Estimates, from a fitted model

Columns: ML-estimated heat of formation [eV/atom]; ML-estimated compression modulus [GPa]; ML-estimated mean atomic volume [Å³]; ML-estimated total thermal conductivity [W/(cm K)]
ZnPb3 | 0.02 39.0 27.1 0.187
AlTa3 | -0.16 202 17.35 0.119
SiMoO4 | -2.51 168 10.38 0.096
GdClTe | -2.03 52 27.8 0.0131
Gd2InCl3O3 | -2.87 73 17.57 0.0231
SrPbF4 | -3.23 61 16.80 0.0141
In16Te3 | -0.13 35.4 29.0 0.140
SrCe0.94Gd0.06O2.975 (Pnma) | -3.54 113 15.71 0.0308
NbTlSeIBr2 | -0.89 20.5 30.7 0.00443
RuS1.773Se0.197 (Pa-3) | -0.69 184 14.98 0.136
LaEuO3 | -3.62 127 15.61 0.0348
KCuBr3 | -1.12 15.2 28.3 0.0072
K3BiP2O8 | -2.32 42.6 15.29 0.0113
FeSnNi2 | -0.19 149 13.26 0.328
P2S5 | -0.24 10.4 25.2 0.0358
B5Pt4 | -0.13 246 10.55 0.212
SnCl4 | -1.07 8.1 31.7 0.0125
Tb3Hg2BrO6 | -2.58 100 16.73 0.0185
LiYH4 | -0.58 51 9.44 0.0452
NI3 | 0.35 8.4 36.8 0.0111
Dy6MoO12 | -3.54 151 13.53 0.0207
Os2Cl | -0.08 125 17.29 0.255
NaYTe2 | -1.52 30.9 31.4 0.0198
Cs5Al3I14 | -1.33 9.0 45.9 0.00392
MnRu2O6 | -1.33 238 10.22 0.115
Rb13Si4 | 0.00 7.8 53.2 0.0074
Cu0.54Fe0.46O | -1.31 155 11.30 0.070
CsAs3 | -0.32 12.2 36.0 0.0098
Mg0.62Zn2.38O4 | -1.81 140 11.45 0.097
Rb2Bi3PtBr15 | -0.88 12.6 34.1 0.00303
NbCr0.25Bi0.75F8 | -2.88 20.7 15.43 0.0082
NaTlF4 | -2.30 62 13.10 0.0172